Output of a DFT surrogate (not first-principles results).

crystal, symmetry, case, theory, remark, result
BiY gate electrode on a-HfSiO4, -, -, ML-r2SCAN, a learned potential made the glass; this method failed a lab check, gate electrode EWF 3.69 eV
non-crystalline Si0.83Y0.17Ox, -, -, ML-HSE06, a learned potential made the glass, predicted electronic gap counting tail states 6.00 eV
pyrochlore Pt2Lu2O7, -, "Pt_i, at the defect's most favorable μ limit", ML-r2SCAN with HSE06 band edges, further charges may be stable, energy of defect formation with the Fermi level at the gap centre 6.27 eV
"GaAs1−xPx (x = 0.0625)–CdSe heterointerface, coherently strained to (001)-oriented AlP", -, -, ML-HSE06 + spin-orbit coupling, this method failed a lab check, band offset VBM(GaAs0.9375P0.0625) − VBM(CdSe) 0.58 eV
amorphous Al0.8Er0.2O1.5 on GaN, -, -, ML-r2SCAN with hybrid band edges, a learned potential made the glass; this method failed a lab check; 4f levels left out, electron injection barrier 2.32 eV
SbO2(100) slab, P4_2/mnm, -, an ML model of the study of adsorption in HSE06+D4 (starting from r2SCAN+rVV10's structures), -, E_ads of CO (HSE06+D4) -0.24 eV
Y4CSeS2, P2/m, -, ML-HSE06, -, predicted energy gap 0.00 eV
Cu4Mn12Zr3Y4La9Si16(11-20) slab, R3m, -, ML-r2SCAN, -, γ_surf 1.44 J m⁻²
Rh5Pd5V6Ta4, P4/mmm, -, ML-r2SCAN, -, bare plasma frequency ωpl 3.02 eV
C19H16O, Cc, calculated at 300 K, ML-r2SCAN, -, lattice thermal conductivity without isotope scattering 1.37 W/m·K
ZnCr(NH3)4(NO)(OH)I4, Cmc21, -, ML-HSE06, -, predicted energy gap 2.52 eV
Ca3SiO(100) on top of Y2Ti2O7(110), -, -, ML-r2SCAN+rVV10 with HSE06 band edges, -, band offset VBM(Ca3SiO) − VBM(Y2Ti2O7) 4.29 eV